Estimates, from a fitted model

Columns: ML-estimated average volume per atom [Å³]; ML-estimated energy of formation [eV/atom]; ML-estimated thermal conductivity [W/m·K]; ML-estimated bulk modulus K [gigapascals]
In7AlAs7.25Sb0.75 28 -0.30 4.9 61
H12Mn2PC4F5 10.0 -0.92 1.4 18.3
KScN2H2O8 12.0 -1.33 1.4 28.1
LiRe2O6 11.1 -1.79 12 170
GdH18C4Br3N6O8 11.4 -0.91 1.3 18.0
Li3B6IO10 11.2 -2.56 3.1 63
PbPdO4 12.1 -0.73 9 165
Ba2BeGe2O7 15.1 -2.71 2.6 91
KPC2N2 17.8 -0.23 3.0 18.6
RbNb2As0.6Ga0.4Se10 27 -0.65 0.70 20.9
SnH16Br4O8 12.0 -1.01 1.2 17.8
Bi3RhSeO9 14.1 -1.11 1.2 73
LiEuF4 12.2 -3.86 3.5 73
SbCBrCl4O (P6_3/m) 27 -0.75 0.70 9.0
GdCuBi5O10 15.3 -1.61 1.2 73
Al0.55Ga3.45Bi2O9 12.6 -1.98 3.1 106
Sb2S2F3 20 -1.40 1.2 21.5
KAl3H2As4O16 (C2/c) 11.4 -2.12 3.2 73
H9BrN2O4 9.5 -0.68 1.1 18.0
Na2P2H6Pd3O13 10.7 -1.51 2.9 48.1
B2Mn5 9.6 -0.29 9 203
CsInCdS3 29 -1.02 1.0 25.2
NdAl3Co2O8 10.1 -2.91 3.7 189
Ca0.1Sr1.9Fe0.47Ni0.5Te0.94O6 12.5 -2.31 2.6 144